crystal & space group & functional & highest plasma frequency [eV] \\
\hline
tetragonal PrHfMn$_4$GaGe$_2$ & P4/mmm & ML-r2SCAN & 2.40 \\
monoclinic Ca$_2$GaAl$_6$ & C2/m & ML-r2SCAN & 5.80 \\